{"compound": "hexagonal CaIn2P2(0001)/trigonal MgBr2(0001)", "method": "ML-r2SCAN+rVV10", "remark": "this method failed a lab check", "work of separation [J/m²]": 0.23}
{"compound": "Os3Ni2Cr3Mg4O18", "space_group": "P21/c, no. 14", "method": "ML-r2SCAN+U", "electron effective mass [electron masses]": 4.8}
{"compound": "β-Al0.75Ga1.25O3–β-Al1.5In0.5O3 heterointerface, pseudomorphic on β-Al1.25In0.25Ga0.5O3(001)", "method": "an ML model of a dielectric-dependent hybrid + SOC", "remark": "this method failed a lab check", "electron barrier from the first layer into the second [eV]": 0.12}
{"compound": "V2PtBaS8", "space_group": "C2/m, no. 12", "method": "ML-r2SCAN", "hole mass [m_e]": 1.22}
{"compound": "pyrochlore Bi2Ir2O7(100)/monoclinic TiO(20-1)", "method": "ML-r2SCAN+rVV10", "remark": "this method failed a lab check", "work of separation [J/m²]": 4.17}
{"compound": "AgAlO2", "space_group": "R-3m", "system": "Si on Al's site", "method": "ML-r2SCAN with HSE06 band edges", "remark": "further charges may be stable", "transition level above valence band (0/-1) [eV]": 3.08}
{"compound": "zinc-blende ZnTe(110)/hexagonal InGaO3(11-20), fit 2", "method": "ML-r2SCAN+rVV10", "remark": "this method failed a lab check", "work of separation [J/m²]": 0.68}
{"compound": "amorphous Si73Al20Ti7 oxynitride with 17% N", "method": "ML-HSE06", "remark": "a learned potential made the glass", "estimated gap with tail states [eV]": 3.65}
{"compound": "amorphous Pt20Si12B26N42", "method": "ML-r2SCAN", "remark": "a learned potential made the glass; the modulus is about 15% above a fully relaxed glass's", "Young's modulus [GPa]": 114}
{"compound": "Ni9YSr2(01-15)", "space_group": "R-3m, no. 166", "method": "ML-r2SCAN", "surface energy [J/m²]": 1.32}
{"compound": "BaAc2Ir2H12Te", "space_group": "P-3m1", "system": "(0001) surface", "method": "ML-r2SCAN", "ionization energy [eV]": 3.89}
{"compound": "cubic SrTl(100)/TiO2(110) (P42/mnm)", "method": "ML-r2SCAN+rVV10", "remark": "this method failed a lab check", "work of separation [J/m²]": 1.94}
{"compound": "kesterite Cu2ZnGeTe4(001)/cubic NaCl(110), fit 3", "method": "ML-r2SCAN+rVV10", "remark": "this method failed a lab check", "work of separation [J/m²]": 0.34}
{"compound": "Ba2HfTiO6", "space_group": "P4mm", "system": "Al on Ti's site", "method": "ML-r2SCAN with HSE06 band edges", "remark": "further charges may be stable", "transition level above valence band (0/-1) [eV]": 0.77}
{"compound": "Sr2SiEr2O7", "space_group": "P-421m, no. 113", "method": "ML-r2SCAN", "remark": "4f levels left out", "estimated band gap [eV]": 4.73}
{"compound": "AgBSe2", "space_group": "Pna21", "method": "ML-r2SCAN+rVV10", "electron effective mass [electron masses]": 0.230}
{"compound": "D03 Fe3Al(100) contact on grossite CaAl4O7(100)", "method": "ML-r2SCAN+rVV10 with HSE06 band edges", "remark": "this method failed a lab check", "electron barrier [eV]": 1.45}
{"compound": "Zn3Pd2La(0001)", "space_group": "P6/mmm, no. 191", "method": "ML-PBEsol", "work function [eV]": 4.03}
{"compound": "GaZnLiSi3S3", "space_group": "P2/m, no. 10", "system": "S-on-Zn antisite", "method": "ML-HSE06", "remark": "further charges may be stable", "transition level above valence band (+1/0) [eV]": 0.08}
{"compound": "rhombohedral CaPtF6(10-11)/monoclinic TaON(100) heterojunction", "method": "ML-r2SCAN+rVV10 with HSE06 band edges", "valence offset (film less substrate) [eV]": -1.36}
{"compound": "Rb2Ti3Ge2I6O26", "space_group": "R-3", "method": "ML-r2SCAN", "static dielectric constant": 16.5}
{"compound": "AgInS5As", "space_group": "P21/c, no. 14", "method": "ML-HSE06", "electronic permittivity": 6.15}
{"compound": "Ba2As2TeO9", "space_group": "P-1, no. 2", "method": "ML-r2SCAN", "static dielectric constant": 12.0}
{"compound": "CaSn0.75Ge0.25O3–Ca0.5Sr0.5TiO3 heterointerface, pseudomorphic on PbHf0.75Ti0.25O3(001)", "method": "an ML model of a dielectric-dependent hybrid + SOC", "remark": "this method failed a lab check", "hole barrier from the first layer into the second [eV]": -0.83}
{"compound": "WTi2O7", "space_group": "Cmmm, no. 65", "system": "neutral W vacancy, under tungsten-rich conditions", "method": "ML-r2SCAN", "formation energy [eV]": 13.79}
{"compound": "In3GdO6", "space_group": "P2/c, no. 13", "method": "ML-PBEsol", "formation energy [eV per atom]": -2.09}
{"compound": "crystalline Mo3Co/a-HfO2", "method": "ML-r2SCAN", "remark": "a learned potential made the glass; this method failed a lab check", "effective work function [eV]": 4.06}
{"compound": "PdC4N2H6Cl2", "space_group": "P-3m1, no. 164", "method": "ML-r2SCAN+rVV10", "hole mass [m_e]": 3.6}
{"compound": "AlIn7P8", "space_group": "F-43m, no. 216", "system": "In self-interstitial, at the defect's most favorable μ limit", "method": "ML-r2SCAN+rVV10 with HSE06 band edges", "remark": "further charges may be stable", "formation energy with Fermi level in mid gap [eV]": 2.80}
{"compound": "TaLuO4", "space_group": "P2/c, no. 13", "system": "Na interstitial defect", "method": "an ML model of the study of a defect (r2SCAN, against HSE06's band edges, with one trapped carrier's self-interaction removed)", "remark": "further charges may be stable", "defect's formation energy in mid-gap, under the growth that favours it [eV]": 1.31}
{"compound": "Ta5W5Mo2", "space_group": "P4/mmm", "system": "(110) surface", "method": "ML-r2SCAN", "work function [eV]": 4.77}
{"compound": "MgH2Mo2O8", "space_group": "P21/c, no. 14", "method": "ML-r2SCAN", "remark": "without LO-TO splitting", "highest zone-center phonon [cm⁻¹]": 3412}